Properties predicted by machine learning for known or invented materials (not first-principles results):

When NiPt2O6 (P-31m) is calculated with ML-r²SCAN+U (remark: without LO-TO splitting), the top zone-centre optical mode is 632 cm^-1.
We ran ML-r2SCAN meta-GGA on RbSi2P3 (C2/c) (temperature: 300 K) and found that its lattice contribution to thermal conductivity in the isotopically pure limit is 2.99 W/m-K.
When a CoF2(100)/Cu3TaSe4(110) stack is calculated with ML-r²SCAN+rVV10 with HSE06 band edges, the valence band lineup (CoF2 measured from Cu3TaSe4) is -2.04 eV.
We ran an ML model of the study of adsorption in HSE06 (starting from r²SCAN's structures) on a (2-1-12) slab of YTiSbS6 (P312) and found that its CO adsorption energy (HSE06) is -0.53 eV.
When a (100) slab of KNa4SbO5 (C2/m) (from the bulk band edges) is calculated with ML-HSE06 hybrid DFT, the VBM depth below vacuum is 3.98 eV.
We ran an ML model of a learned potential on amorphous Al26Se74 and found that its ρ_mass is 3.83 g/cm3.
When LiAsSe2 (R-3) is calculated with ML-r2SCAN meta-GGA, the estimated band gap is 1.46 eV.
When (AsBr4)(AsF6) (P4/n) is calculated with ML-r²SCAN+rVV10, the hole effective mass mp* is 4.0 m_0.
When the GaAs/GaAs0.25P0.625Sb0.125 interface (substrate: Ge(110)) is calculated with ML-HSE06 + spin-orbit coupling (remark: this method failed a lab check), the conduction band lineup (GaAs0.25P0.625Sb0.125 measured from GaAs) is 0.24 eV.
We ran ML-r2SCAN meta-GGA on a (001) slab of InTl15As8P8 (C2) and found that its VBM depth below vacuum is 4.38 eV.
When Ag and Zn on each other's sites in Sr2AgZn3 (Pmm2) (charge: 0) is calculated with ML-r2SCAN meta-GGA, the antisite pair formation energy (nearby sites) is -0.06 eV.
When a BaMg2P2(0001)/Zn2PN3(100) stack is calculated with ML-r²SCAN+rVV10 with HSE06 band edges, the valence band lineup (BaMg2P2 measured from Zn2PN3) is 0.86 eV.
When TaIrB (C2/m) is calculated with ML-r2SCAN meta-GGA, the estimated band gap is 0.00 eV.
When CaNb2P2 (I4/mmm) is calculated with ML-r2SCAN meta-GGA, the bulk modulus B0 is 103 GPa.
When the (010) surface of CsTmSnTe3 (Cmcm) (from the bulk band edges) is calculated with ML-r²SCAN+rVV10 (remark: 4f levels left out), the VBM depth below vacuum is 2.36 eV.
When Sr4Al3 (R-3m) is calculated with ML-r2SCAN meta-GGA, the ΔEf is -0.15 eV/atom.
When a (21-30) slab of GeGaAl2 (P6_3/mmc) is calculated with ML-r2SCAN meta-GGA, the E_vac − EF is 4.30 eV.
We ran ML-r²SCAN with hybrid band edges on GaN covered by a-Ga0.6Zr0.4O1.24N0.31 (remark: a learned potential made the glass; this method failed a lab check) and found that its conduction-edge offset (barrier for electrons) is 0.91 eV.
We ran ML-r²SCAN+rVV10 on N-terminated Ti3AlN(111) (antiperovskite structure) with a Mo(110) overlayer (remark: this method failed a lab check) and found that its ideal work of separation is 4.69 J m-2.
When the KNbO3/BiAlO3 interface (substrate: NdGaO3(001)) is calculated with an ML model of a dielectric-dependent hybrid + spin-orbit coupling (remark: this method failed a lab check), the valence band lineup (KNbO3 measured from BiAlO3) is -0.59 eV.
When a S_Be center in BeAl2Po4 (I-4) is calculated with ML-HSE06 hybrid DFT (remark: further charges may be stable), the donor level (1+/0) above Ev is 0.17 eV.
When SnP2 (Pbam) (temperature: 300) is calculated with ML-r²SCAN+rVV10, the mean κ_lat at 300 K with no phonon–isotope scattering (r2SCAN phonon BTE) is 15.1 W/m-K.
We ran ML-r²SCAN and r²SCAN+rVV10 on Rb2YScW6Se13S12 (P2/m) and found that its static dielectric constant is 8.4.
When the Cd0.3125Mg0.6875S0.1875Te0.8125/ZnTe interface (substrate: GaSb(001)) is calculated with ML-HSE06 + spin-orbit coupling (remark: this method failed a lab check), the valence band lineup (Cd0.3125Mg0.6875S0.1875Te0.8125 measured from ZnTe) is -0.48 eV.